formula  symmetry  case  theory  surface energy per unit area [J m⁻²]
Ba2OS  Cmc21, orthorhombic  (110) face  ML-r2SCAN+D4  0.5